Surrogate-model predictions

[ML-estimated HSE06] α-Al2O3, 1NN complex of an interstitial Cl atom with a single F atom replacing O (remark: shallow levels aren't counted): 0/-2 level, VBM-referenced = 7.59 eV
[ML-estimated HSE06] Hf0.5Zr0.5O2 in hafnia's polar orthorhombic form, with Hf and Zr in alternate (001) planes, O_i interstitial beside a Sc atom occupying a Hf site: binding energy, neutral complex from neutral partners = 0.67 eV
[ML-estimated HSE06] wurtzite GaN [P63mc], Si on Ga's site next to a vacancy of Ga: energy released by the reaction Si_Ga(+1) + v_Ga(-2) → Si_Ga–v_Ga(-1) = 1.23 eV
[ML-estimated HSE06] 4H-SiC, Be_C-Pd_C pair: binding energy of the +1 complex = 2.2 eV
[ML-predicted HSE06] monoclinic HfO2 [P21/c], Be_Hf substitutional defect directly beside the Li interstitial: binding energy of the complex formed via Be_Hf(+1) + Li_i(+1) → Be_Hf–Li_i(+2) = 0.99 eV
[estimated HSE06] In0.5Ga0.5As, with In and Ga in alternate (001) planes (the real alloy is mostly random), one K atom in place of a host Ga atom and Mo substituting for In on neighbouring sites (remark: shallow levels aren't counted): 0/-1 level relative to the VBM = 0.19 eV
[surrogate HSE06] wurtzite AlN, substitutional C on the N sublattice paired with a N interstitial (remark: shallow levels aren't counted): transition level above valence band (+1/0) = 1.75 eV
[surrogate HSE06] hexagonal La2O3, nearest-neighbour configuration of Cu occupying one La site and N on the O sublattice (remark: shallow levels aren't counted): +4/+3 thermodynamic level below the CBM = 4.18 eV